Estimated by a model fitted to DFT

| Formula | Space group | Case | Method | Remark | Result |
|---|---|---|---|---|---|
| baddeleyite-type hafnium(IV) oxide | - | Be atom occupying a Hf lattice site complexed with a N atom occupying an O lattice site | estimated HSE06 | shallow levels aren't counted | charge-state transition level (0/-3) referenced to the VBM 2.75 eV |
| 4H-SiC | P63mc | Mn on C's site next to Ti on Si's site | ML-predicted HSE06 | shallow levels aren't counted | charge-state transition level (0/-1) referenced to the VBM 2.13 eV |